Approximate values: calculated results with some random noise added.

With exchange and correlation described by approximate r²SCAN, the interface segregation energy with respect to a bulk-like site in In0.5Al0.5As for Sn in place of Al or In at the interface of In0.5Al0.5As on InP(001) (1.43×10¹⁴ per cm²) is about -0.05 eV.
Approximate HSE pairing energy for neutral pair from neutral constituents (positive if bound) for the lithium–boron complex (Li_i–B_Ge) in Ge (germanium): 1.14 eV.
The short answer is that the approximate r²SCAN E_m in the (0 0 1) plane for H_i diffusion in SnO (tin(II) oxide) (#129, tetragonal, q = +1) is about 0.23 eV.
For the InxAl1−xP (x = 0.875)/In0.4375Al0.5625As0.8125P0.1875 heterojunction, strained to GaAs (001), the approximate HSE06 + spin-orbit coupling conduction band offset (In0.4375Al0.5625As0.8125P0.1875 relative to In0.875Al0.125P) is about 0.1 eV.
Our approximate r²SCAN estimate of the peak energy of the highest guest-atom jump for vacancy-mediated platinum diffusion on the titanium sublattice in Ti (titanium) (#194, hcp) is about 0.89 eV.
We report the approximate r²SCAN peak energy of the highest guest-atom jump for Si migration by the vacancy mechanism in BAs (F-43m, zinc-blende, on B's site, paired with a vacancy of B, charge -2) as 1.38 eV.
At the approximate r2SCAN+rVV10 with HSE06 band edges level, the valence band offset (WS2 relative to CF) for 1L-CF/1L-WS2 (remark: this method failed a lab check: barrier for holes) is about 3.08 eV.
Result for vacancy-mediated germanium diffusion on the tungsten sublattice in W (wolfram), approximate r²SCAN level, dopant–vacancy binding energy (positive for a bound pair): 0.65 eV.
Evaluating the valence band offset (Si0.375Ge0.625 relative to Si0.53125Ge0.46875) for Si0.375Ge0.625/Si0.53125Ge0.46875 on Si(001) with approximate HSE06 + spin-orbit coupling gives 0.35 eV.
Within approximate r²SCAN, the pairing energy for (Ta_Hf-H_i)′′ from Ta_Hf′ + H_i′ (positive if bound) for the hydrogen–tantalum complex (H_i–Ta_Hf) in ordered Hf0.5Zr0.5O2 (#7, ordered alloy structure) comes to 0.41 eV.
